Calculated results with some random noise added

Task: estimate the approximate HSE06 result for one Ti atom in place of a host Hf atom in the first coordination shell of an extra O atom between lattice sites in polar orthorhombic HfO2.
Answer: 0/-2 thermodynamic level (from VBM) 1.84 eV